Crystal & Symmetry & System & Theory & Remark & Result \\
\hline
orthorhombic K3Al2InAs6 & No. 33 & (110) slab & ML-r2SCAN+rVV10 & - & γ_surf 0.54 J/m2 \\
monoclinic C18H18O & No. 4 & - & ML-DFT-r2SCAN & - & bulk modulus K 9.9 GPa \\
P63/mmc Re(10-10) on P21/c As2Se3(010) & - & - & ML-r2SCAN+rVV10 & this method failed a lab check & work of separation per unit area 2.62 J/m2 \\
UGeTe4 & Cmc21 & - & ML-r2SCAN+rVV10 & - & elastic shear modulus 14.7 GPa \\
BiAlO3/Sr0.5Pb0.5Hf0.5Ge0.5O3 on LaAlO3(001) & - & - & an ML model of a dielectric-dependent hybrid + spin-orbit coupling & this method failed a lab check & CBO (Sr0.5Pb0.5Hf0.5Ge0.5O3 − BiAlO3) 1.25 eV \\
V4As3/Ga2AsSb(001) & - & - & ML-DFT-r2SCAN & - & γ_int 1.10 J/m2 \\
amorphous Ga25Ge11S38Se26 & - & - & ML-r2SCAN+rVV10 & a learned potential made the glass & energy of formation -0.48 eV atom⁻¹ \\
cubic NiAl(110) on top of tetragonal Ba2ZnN2(001) & - & - & ML-r2SCAN+rVV10 with HSE06 band edges & this method failed a lab check & electron Schottky barrier 0.99 eV \\
Ga0.125In0.875As/Al0.0625In0.9375P heterojunction (substrate: InP(001)) & - & - & ML-HSE06 + spin-orbit coupling & this method failed a lab check & VBO (In0.875Ga0.125As − In0.9375Al0.0625P) 0.57 eV \\
amorphous Tc0.6Al0.4N1.8 on 4H-SiC & - & - & ML-r2SCAN with hybrid band edges & a learned potential made the glass; this method failed a lab check & conduction-band offset ΔEc (Tc0.6Al0.4N1.8 minus 4H-SiC) -0.38 eV \\
rhombohedral Ba4Te5IrPd & No. 166 & - & ML-r2SCAN+rVV10 & - & plasma frequency ωp 1.61 eV \\
PrMn2Ge2 & I4/mmm & - & ML-DFT-r2SCAN & - & electron-phonon resistivity at 300 K 88 μΩ cm \\
Y18Cr4Ga3Si2 & P-62m & - & ML-DFT-r2SCAN & - & predicted energy band gap 0.00 eV \\
melt-quenched amorphous GeTeS (atomic ratio Ge:Te:S = 5:88:7) & - & - & an ML model of a learned potential & - & density ρ 5.59 g/cm3 \\
tetragonal K4Na3CuS2O6 & No. 123 & - & ML-r2SCAN+rVV10 & - & electron effective mass m* 0.98 m_e \\
In0.75Al0.25As0.625Sb0.375/Ga0.125In0.875As heterojunction (substrate: In0.125Al0.875Sb(110)) & - & - & ML-HSE06 + spin-orbit coupling & this method failed a lab check & CBO (In0.875Ga0.125As − In0.75Al0.25As0.625Sb0.375) -0.56 eV \\